| compound | space group | case | method | remark | result |
|---|---|---|---|---|---|
| Ca3Au3Ti8 | Immm | - | ML-r²SCAN | - | ε2^inter(1 eV) 36 |
| Ba2Au2PSb | P-6m2 | - | ML-HSE | - | predicted Eg^SOC 0.0 eV |
| Cd2YMoO6 | R-3m | - | ML-r2SCAN+U | - | electron eff. mass (ab plane) 1.6 m_e |
| NaKH2Br4 | I422 | - | ML-r²SCAN | - | r²SCAN bandgap excluding SOC 5.0 eV |
| cubic BaSnO3 (110) with a rhombohedral GeSb2Te4 (0001) overlayer | - | - | ML-r2SCAN+rVV10 with HSE06 band edges | - | ΔEc (GeSb2Te4 relative to BaSnO3) 0.4 eV |
| Ca2MgWO6 | P21/c | - | ML-r²SCAN | - | elastic stiffness constant C33 261 GPa |
| CsHC4O4Cl2 | Pm | - | ML-r²SCAN | - | energy difference between the first and second conduction bands 0.0 eV |
| orthorhombic Sb2Se3 (100) covered by tetragonal MnGa (001) | - | - | ML-r2SCAN+rVV10 with HSE06 band edges | this method failed a lab check | φBp 0.9 eV |
| MgSnAsP | I212121 | O on As's site | ML-r2SCAN+rVV10 with HSE06 band edges | further charges may be stable | donor ionization energy (0/+) 1.1 eV |
| MoCoGa | Cmcm | - | ML-r²SCAN | - | abs. cross section per particle volume (small sphere in water, 400–700 nm) 10 μm²/μm³ |
| Ca6AsSe3Te2 | C2/m | - | ML-r2SCAN+rVV10 | - | visible light transmittance of a 10 nm film 91 % |
| Li2AsSbSe4 | P2/m | - | ML-r2SCAN with spin–orbit coupling | - | electronic band gap at the r2SCAN+SOC level 0.6 eV |
| Mg2InIrO6 | R3 | - | ML-r²SCAN | - | total infrared absorption intensity 8622 km/mol |
| SmSc3(BO3)4 | R32 | at 300 K | ML-r2SCAN+U | - | lattice thermal conductivity at a crystallite size of 100 nm 2.7 W/m-K |
| SrMgZn2F8 | P-1 | - | ML-r2SCAN with spin–orbit coupling | - | valence-band spin splitting 0.0 meV |
| Ca2Mg(ZrO3)3 | Fdd2 | - | ML-DD-r2SCANH | - | excess of the smallest direct bandgap over the fundamental bandgap at the DD-r2SCANH level 0.02 eV |